Predictions of a model fitted to DFT for possibly hypothetical materials.

With ML-r²SCAN+rVV10, we obtain for K2SeO4 (P21/c) a shear modulus of elasticity of 16.1 GPa. Calculations on Sc$_{3}$TmO$_{6}$ (P$\bar{1}$) with ML-DFT-HSE06 (remark: 4f levels left out) yield an estimated bandgap of 5.64 eV. With ML-r²SCAN+rVV10, we obtain for single-layer WSSe (Se side down)/Rh(110) an unrelaxed work of separation W$_{sep}$ of 1.41 J/m². Calculations on Ir$_{3}$Fe$_{2}$Hf$_{3}$Y$_{10}$ (211) (Pnma) with ML-DFT-r2SCAN yield a work function of 3.08 eV. With ML-r²SCAN with HSE06 band edges, we obtain for Mg incorporated on the In sublattice in ordered In$_{1.5}$Al$_{0.5}$O$_{3}$ (Ia$\bar{3}$) (Δμ at the growth limit of lowest defect ΔH$_{f}$) (remark: further charges may be stable) a midgap formation energy of 1.09 eV. Calculations on amorphous Al36Co32In32 oxide with ML-r²SCAN+rVV10 (remark: a learned potential made the glass) yield an elastic modulus (E) of 117 GPa. Calculations on the AuGa$_{2}$/CdTe(001) interface with ML-DFT-r2SCAN yield an interfacial energy γ of 0.53 J/m². With ML-r²SCAN+rVV10, we obtain for CuLi$_{2}$Cs$_{3}$SeS$_{2}$ (P2$_{1}$/m) a mean κ$_{lat}$ at 300 K with no phonon–isotope scattering (r2SCAN phonon BTE) of 0.82 W m-1 K-1. With ML-r²SCAN+rVV10, we obtain for a-(Al$_{2}$O$_{3}$)$_{0.4}$(Ta$_{2}$O$_{5}$)$_{0.38}$(La$_{2}$O$_{3}$)$_{0.22}$ (remark: a learned potential made the glass) an E$_{form}$ of -3.29 eV per atom. Calculations on the (110) surface of Bi2TeSe4 (I4/m) (from the bulk band edges) with ML-r²SCAN+rVV10 yield an IP of 5.11 eV. With ML-r²SCAN+rVV10, we obtain for Na$_{5}$InC$_{12}$Y$_{2}$Al$_{8}$ (P3m1) an estimated bandgap of 0.00 eV. With ML-r²SCAN with HSE06 band edges, we obtain for PdBi2 on AlGaSb2(110) (remark: this method failed a lab check) an n-type Schottky barrier of 0.53 eV. Calculations on a-Sb$_{26}$Se$_{74}$ (at.%) with ML-r²SCAN with HSE06's shift (remark: a learned potential made the glass; this method failed a lab check) yield an estimated E$_{g}$ (Tauc) of 1.20 eV. Calculations on Ga$_{2}$PdBiSi (Imm2) with ML-DFT-r2SCAN yield an estimated bandgap of 0.00 eV. Calculations on Nb$_{15}$Pt$_{2}$La$_{2}$ (01$\bar{1}$2) (R$\bar{3}$m) with ML-DFT-r2SCAN yield a surface energy γ of 2.02 J/m². Calculations on PtP$_{2}$O$_{6}$ (001) (Pmna) with ML-DFT-r2SCAN yield a surface energy γ of 0.94 J/m². With ML-r²SCAN+rVV10 with HSE06 band edges, we obtain for Pnma NiSi(001) on Fm-3m CdF2(111) (remark: this method failed a lab check) an n-type Schottky barrier of 0.20 eV. Calculations on NpCoCsS$_{3}$ (010) (Cmcm) (from the bulk band edges) with ML-DFT-HSE06 yield an IP of 2.70 eV. Calculations on Ga$_{4}$InSr (Imm2) with ML-DFT-r2SCAN yield a plasma frequency ω$_{p}$ of 5.19 eV. Calculations on a-Si$_{0.89}$Y$_{0.11}$O$_{1.61}$N$_{0.22}$ with ML-r²SCAN+rVV10 (remark: a learned potential made the glass) yield an elastic modulus (E) of 85 GPa. With ML-DFT-r2SCAN, we obtain for the (010) surface of Ba13Pb2 (P-1) a surface energy γ of 0.31 J/m². Calculations on KSr2BF8 (I4/mmm) with ML-r²SCAN, quasi-harmonic to first order yield a direction-averaged linear expansion coefficient α$_{L}$(300 K) computed with the r2SCAN functional of 22.1 10⁻⁶/K. Calculations on the HfRu/InAs(110) interface with ML-r²SCAN with HSE06 band edges (remark: this method failed a lab check) yield an n-type Schottky barrier of -0.49 eV. Calculations on Nb2Tl2TeCl14 (Fm-3m) with ML-r²SCAN+rVV10 (remark: without LO-TO splitting) yield a highest-frequency Γ mode without LO–TO splitting of 374 cm-1.